Na3Y2ScSe6 in C2/m, (11-3)-oriented surface; ML-r2SCAN+rVV10; surface energy 0.6 J/m²